Throughout this document, values are a machine-learned model's estimates of what the named functional would produce, not calculations or measurements. Some random noise has been added.

Entry for the dopant-decorated vacancy Be3V in diamond-cubic germanium (#227) with the Pt interstitial attached (remark: all defects neutral): surrogate HSE06 incremental interstitial binding energy = about 3.6 eV.
If surrogate HSE06 is used for a Si–Ag defect pair (Si_O–Agᵢ) in InGaZnO₄ (P2/m, modeled as an ordered alloy), the resulting association energy (positive means attraction) for neutral defects is 2.4 eV.
The surrogate HSE06 value of the pair binding energy (neutral pair from neutral constituents, isolated defects minus complex) for a nearest-neighbor Ag_i–Pd_i pair in zinc-blende InP is 0.61 eV.
Question: For Al(111) on MoSi₂(101) with 6.2 atoms/nm² of O trapped beneath the film (remark: not checked against measurements), what is the relaxed adhesion energy (work per area to split the interface, minimized over which surface keeps the impurity) in surrogate r2SCAN? Answer: 1.2 J/m².
The surrogate HSE06 result for the binding energy (positive if they attract) (between neutral defects) of Bi on O's site next to interstitial Cr in bixbyite In2O3 (Ia-3) is 0.93 eV.
Going by surrogate HSE06, the total cluster binding energy for a complex of one vacancy and three Mg on adjoining lattice sites in diamond-cubic Ge (Fd-3m) (remark: all defects neutral) should be about 3.42 eV.
The surrogate HSE06 data give the binding energy (positive if they attract) (between neutral defects) for a Li–Hf defect pair (Li_{Ge}–Hf_{Si}) in zinc-blende SiGe (alloy with ordered site occupancy) as 2.74 eV.
Based on surrogate HSE06, the binding energy (positive if they attract) (between neutral defects) for a pair made of magnesium-site chromium and an interstitial niobium atom (Cr_Mg–Nb_i) in rock-salt MgO is estimated at about 5.29 eV.
This section concerns the Ca(111)/C-terminated WC(0001) junction incorporating B at a coverage of 0.86 ML (remark: this method has passed no lab check, and failed one on pairs that react), whose separation energy per unit area (after relaxation, impurity kept on the side that minimizes the energy) in surrogate r2SCAN+rVV10 is 3.0 J/m².
The relaxed adhesion energy (work per area to split the interface, minimized over which surface keeps the impurity) that surrogate r2SCAN+rVV10 assigns to Rh(111) bonded to KTaO₃(110) with N at an areal density of 8.9 nm^-2 in between (remark: this method failed a lab check: a work of adhesion's change between two substrates) is 0.5 J/m².
